These calculated values have been blurred a little, so none is exact

[approximate HSE06] m-HfO2, aluminum substituting for hafnium next to sulfur on the oxygen site (remark: Al_Hf–S_O(+7) has rearranged away from the named sites; the host may rearrange around Al_Hf–S_O(+7); Al_Hf–S_O(+7) may not be converged; the host may rearrange around Al_Hf(+1); the host may rearrange around S_O(+6); S_O(+6) may not be converged; a level of Al_Hf–S_O may be missing): binding energy of the +7 complex = 3.82 eV
[approximate HSE06] Hf0.5Zr0.5O2 in hafnia's polar orthorhombic form, with Hf and Zr in alternate (001) planes, nearest-neighbor pair of an extra, interstitial H atom and a Ta atom occupying a Hf site (remark: some electrons of Ta_Hf–H_i(-3) may be the host's own; some electrons of Ta_Hf–H_i(-5) may be the host's own; Ta_Hf–H_i(-5) may not be converged): thermodynamic charge transition level (-3/-5) from the valence band = 4.84 eV
[approximate r2SCAN] SiC, interstitial Ga atom in the +3 charge state, 3C: activation energy for migration (in all three dimensions) = 2.52 eV